Surrogate-model predictions

ML-r2SCAN+rVV10 gives In(101) on GeO2(0001) (quartz structure) (remark: this method failed a lab check: a work of adhesion's change between two substrates) an interface separation energy of 0.37 J m-2.

ML-r2SCAN+rVV10 gives Pt2Si3(10-10) (P6_3/mmc) covered by YB6(110) (Pm-3m) a work of separation per unit area of 2.24 J m-2.

ML-r2SCAN+rVV10 predicts that ZnCN2(110) (I-42d) covered by SrAs(10-10) (P-62m) has a work of separation per unit area of 0.95 J m-2.

ML-r2SCAN+rVV10 gives P6/mmm YCu5(0001) on P63/mmc AuSn(10-10) a work of separation per unit area of 2.33 J m-2.

ML-r2SCAN+rVV10 predicts that P-3m1 Ta2C(0001) on Fm-3m Al(110) has a work of separation per unit area of 3.86 J m-2.

ML-r2SCAN+rVV10 predicts that Pm-3m BaNbO3(100) on Pm-3m NbO(110) has a work of separation per unit area of 1.82 J m-2.

ML-r2SCAN+rVV10 predicts that Ca2AsI(0001) (R-3m) covered by SbI3(0001) (R-3) has a work of separation per unit area of 0.15 J m-2.

ML-r2SCAN+rVV10 predicts that Pm-3m MgPd(110) on Fd-3m MgAl2O4(110) (remark: this method failed a lab check: work of separation) has a work of separation per unit area of 1.42 J m-2.

ML-r2SCAN+rVV10 gives Hf3AlN(010) (Cmcm) covered by Ni2In3(01-11) (P-3m1) a work of separation per unit area of 3.3 J m-2.

ML-r2SCAN+rVV10 gives HfGeTe4(010) (Cmc2_1) covered by K3Bi(0001) (P6_3/mmc) a work of separation per unit area of 0.53 J m-2.

ML-r2SCAN+rVV10 predicts that KI(100) (Fm-3m) covered by BaNiO3(11-20) (P6_3/mmc) has a work of separation per unit area of 0.55 J m-2.

ML-r2SCAN+rVV10 predicts that Sr3BiN(100) (Pm-3m) covered by NbP(001) (I4_1md) (remark: this method failed a lab check: work of separation) has a work of separation per unit area of 1.71 J m-2.

ML-r2SCAN+rVV10 gives PtIn2(110) (Fm-3m) covered by RhSi(100) (P2_13) a work of separation per unit area of 2.15 J m-2.

ML-r2SCAN+rVV10 predicts that MnO2(100) (P4_2/mnm) covered by GaSb(100) (F-43m) has a work of separation per unit area of 1.26 J m-2.

ML-r2SCAN+rVV10 predicts that Fd-3m TiW(110) [bcc (110)] on Pm-3m FeNi3(111) has a work of separation per unit area of 5.35 J m-2.

ML-r2SCAN+rVV10 predicts that Ag(100) (Fm-3m) covered by Ag2F(10-10) (P-3m1) has a work of separation per unit area of 1.76 J m-2.

ML-r2SCAN+rVV10 predicts that Fd-3m NdPt2(111) on R-3m LiCoO2(0001) (remark: this method failed a lab check: work of separation) has a work of separation per unit area of 2.42 J m-2.

ML-r2SCAN+rVV10 predicts that LaAlO3(10-14) (R-3c) covered by HoMg(110) (Pm-3m) (remark: this method failed a lab check: work of separation) has a work of separation per unit area of 2.44 J m-2.

ML-r2SCAN+rVV10 predicts that P63/mmc Ti3AlC2(0001) on Pnma FeB(001) has a work of separation per unit area of 4.94 J m-2.

ML-r2SCAN+rVV10 predicts that Ir(111) bonded to Ni2Si(210) (remark: this method has passed no lab check, and failed one on pairs that react) has an interface separation energy of 4.37 J m-2.

ML-r2SCAN+rVV10 gives ZnTe(100) (F-43m) covered by BaMoO3(100) (Pm-3m) (remark: this method failed a lab check: work of separation) a work of separation per unit area of 0.94 J m-2.

ML-r2SCAN+rVV10 predicts that Im-3m V(100) on Pna21 BiInO3(110) (remark: this method failed a lab check: work of separation) has a work of separation per unit area of 3.04 J m-2.

ML-r2SCAN+rVV10 predicts that HfO2(110) (Pca2_1) covered by NaAlF4(010) (Cmcm) has a work of separation per unit area of 1.47 J m-2.

ML-r2SCAN+rVV10 gives LaAlO3(110) (Pm-3m) covered by NbGa3(112) (I4/mmm) (remark: this method failed a lab check: work of separation) a work of separation per unit area of 1.32 J m-2.

ML-r2SCAN+rVV10 predicts that Te(10-10) (P3_121) covered by ThSe2(100) (Pnma) has a work of separation per unit area of 0.21 J m-2.

ML-r2SCAN+rVV10 gives SrGeTeO6(0001) (P312) covered by CdCl2(0001) (R-3m) a work of separation per unit area of 0.3 J m-2.

ML-r2SCAN+rVV10 predicts that Te(10-10) (P3_121) covered by PbF2(111) (Fm-3m) has a work of separation per unit area of 0.24 J m-2.

ML-r2SCAN+rVV10 predicts that Al(111) bonded to YVO4(110) (remark: this method failed a lab check: a work of adhesion's change between two substrates) has an interface separation energy of 0.81 J m-2.

ML-r2SCAN+rVV10 gives KTbS2(0001) (R-3m) covered by Y5Si3(0001) (P6_3/mcm) (remark: this method failed a lab check: work of separation) a work of separation per unit area of 0.92 J m-2.

ML-r2SCAN+rVV10 gives Ca(111) bonded to β-gallia-type Ga2O3(100) (remark: this method failed a lab check: a work of adhesion's change between two substrates) an interface separation energy of 1.31 J m-2.

ML-r2SCAN+rVV10 predicts that C2/m TaAs2(20-1) on Fm-3m ZrC(100) has a work of separation per unit area of 1.48 J m-2.

ML-r2SCAN+rVV10 gives Na2PtO2(001) (Immm) covered by La(111) (Fm-3m) (remark: this method failed a lab check: work of separation) a work of separation per unit area of 1.23 J m-2.